Machine-learning estimates, not calculations

Q: What does ML-r2SCAN+rVV10 give for an orthorhombic BaMgF$_{4}$(010)/hexagonal InN(11-20) stack?
A: The ideal work of separation is 0.5 J/m2.

Q: What does ML-r2SCAN+rVV10 give for I4/mmm In(101) on R-3m As(0001)?
A: The ideal work of separation is 0.49 J/m2.

Q: What does ML-r2SCAN+rVV10 give for R-3m B6As(10-11) on P21/m ZrS3(001)?
A: The ideal work of separation is 1.36 J/m2.

Q: What does ML-r2SCAN+rVV10 give for a hexagonal GaN(11-20)/orthorhombic Bi$_{2}$SiO$_{5}$(100) stack?
A: The ideal work of separation is 2.66 J/m2.

Q: What does ML-r2SCAN+rVV10 give for a tetragonal WB(001)/hexagonal Tc(10-10) stack?
A: The ideal work of separation is 5.41 J/m2.

Task: estimate the ML-r2SCAN+rVV10 result for a trigonal PtSe$_{2}$(0001)/cubic ZrO$_{2}$(111) stack (remark: this method failed a lab check: work of separation).
Answer: ideal work of separation 0.56 J/m2

Task: estimate the ML-r2SCAN+rVV10 result for a cubic ZrMo$_{2}$(111)/tetragonal NbTe$_{4}$(111) stack.
Answer: ideal work of separation 3.2 J/m2

Task: estimate the ML-r2SCAN+rVV10 result for an orthorhombic FeAl$_{3}$Si$_{2}$(001)/hexagonal TaB$_{2}$(10-12) stack.
Answer: ideal work of separation 3.71 J/m2

Task: estimate the ML-r2SCAN+rVV10 result for a tetragonal MnIr(101)/SnSe(100) (Pnma) stack (remark: this method failed a lab check: work of separation).
Answer: ideal work of separation 1.58 J/m2

Task: estimate the ML-r2SCAN+rVV10 result for a cubic Laves phase YRh$_{2}$(110)/cubic TiN(100) stack.
Answer: ideal work of separation 2.43 J/m2

Task: estimate the ML-r2SCAN+rVV10 result for a hexagonal Mg(10-10)/cubic MgPd(100) stack.
Answer: ideal work of separation 3.02 J/m2

Q: What does ML-r2SCAN+rVV10 give for a hexagonal Hf(0001)/body-centered cubic Na(100) stack?
A: The ideal work of separation is 1.16 J/m2.

Q: What does ML-r2SCAN+rVV10 give for a trigonal HfTe$_{2}$(0001)/monoclinic MgV$_{2}$O$_{6}$(10-1) stack (remark: this method failed a lab check: work of separation)?
A: The ideal work of separation is 0.3 J/m2.

Q: What does ML-r2SCAN+rVV10 give for a fcc Cu(111)/rhombohedral KNdTe$_{2}$(0001) stack (remark: this method failed a lab check: work of separation)?
A: The ideal work of separation is 0.42 J/m2.

Q: What does ML-r2SCAN+rVV10 give for P-6m2 MoP(10-10) on Fm-3m Pt(100)?
A: The ideal work of separation is 4.27 J/m2.

Q: What does ML-r2SCAN+rVV10 give for P42/nmc HfO2(100) on Pm-3m BaZrO3(110)?
A: The ideal work of separation is 2 J/m2.

Task: estimate the ML-r2SCAN+rVV10 result for a cubic AlAs(110)/cubic GaP(110) stack.
Answer: ideal work of separation 2.08 J/m2

Q: What does ML-r2SCAN+rVV10 give for a hexagonal Ru(0001)/L12-ordered CuAu$_{3}$(100) stack?
A: The ideal work of separation is 3.65 J/m2.

Q: What does ML-r2SCAN+rVV10 give for a hexagonal HfB$_{2}$(10-11)/tetragonal MgF$_{2}$(110) stack (remark: this method failed a lab check: work of separation)?
A: The ideal work of separation is 0.65 J/m2.

Q: What does ML-r2SCAN+rVV10 give for a hexagonal BaAg$_{5}$(11-21)/monoclinic Bi$_{2}$O$_{3}$(010) stack (remark: this method failed a lab check: work of separation)?
A: The ideal work of separation is 0.78 J/m2.

Task: estimate the ML-r2SCAN+rVV10 result for Fm-3m VH2(111) on P63/mmc Os(0001).
Answer: ideal work of separation 4.15 J/m2

Task: estimate the ML-r2SCAN+rVV10 result for a cubic BaMoO$_{3}$(110)/double perovskite Ca$_{3}$WO$_{6}$(001) stack (remark: this method failed a lab check: work of separation).
Answer: ideal work of separation 1.69 J/m2

Q: What does ML-r2SCAN+rVV10 give for a cubic LaPb$_{3}$(100)/cubic Ta$_{3}$Al$_{2}$C(100) stack?
A: The ideal work of separation is 2.55 J/m2.

Task: estimate the ML-r2SCAN+rVV10 result for a Cu3Au-type VIr$_{3}$(111)/monoclinic Nb$_{6}$C$_{5}$(021) stack.
Answer: ideal work of separation 4.03 J/m2